Neural-network predictions for known or invented materials (not calculations):

With ML-DFT-r2SCAN, we obtain for trigonal Ba$_{4}$In$_{5}$ intermetallic (P$\bar{3}$m1) a predicted bandgap of 0.00 eV.
With ML-DFT-r2SCAN, we obtain for orthorhombic ScAu$_{7}$Zn$_{5}$ intermetallic (Imm2) a predicted bandgap of 0.00 eV.
With ML-r2SCAN+rVV10, we obtain for V6Ir4Pb15Se5 (P-1) a predicted bandgap of 0.00 eV.
Calculations on C9H8AgN5O3S2 (P21, #4) with ML-r2SCAN+rVV10 yield a predicted bandgap of 2.63 eV.